Surrogate-model predictions

compound; method; remark; result
WN(10-10)/ZnAl2Se4(100) junction; estimated r2SCAN+rVV10; this method failed a lab check: work of separation; interface separation energy 0.26 J/m2
PdAs2(100)/ZrIr3(100) junction; estimated r2SCAN+rVV10; -; interface separation energy 3.32 J/m2
LuRh2(111)/ZrRu(110) junction; estimated r2SCAN+rVV10; -; interface separation energy 4.33 J/m2
P-62m Pd2Ge(11-21) on I4/mcm Nb5Ge3(110); estimated r2SCAN+rVV10; -; interface separation energy 3.5 J/m2
Fm-3m TiC(100) on P63/mmc TiSe(10-10); estimated r2SCAN+rVV10; -; interface separation energy 0.98 J/m2
Fe(110) in contact with C40-type VSi2(0001); estimated r2SCAN+rVV10; this method has passed no lab check, and failed one on pairs that react; work of interfacial separation per unit area 4.75 J/m2
Pd3Sn(111)/Al(100) junction; estimated r2SCAN+rVV10; -; interface separation energy 3.06 J/m2
RbHoO2(0001)/ZrSiO4(100) junction; estimated r2SCAN+rVV10; -; interface separation energy 0.44 J/m2
Ni3Ge(110)/cubic C(110) junction; estimated r2SCAN+rVV10; this method failed a lab check: work of separation; interface separation energy 5.09 J/m2
P4/mmm MnAl(001) on Fm-3m CaTe(100); estimated r2SCAN+rVV10; this method failed a lab check: work of separation; interface separation energy 1.09 J/m2
SrTe(100)/ε-GaSe(0001) junction; estimated r2SCAN+rVV10; -; interface separation energy 0.26 J/m2
CaCO3(10-14)/As2Te3(100) junction; estimated r2SCAN+rVV10; -; interface separation energy 0.24 J/m2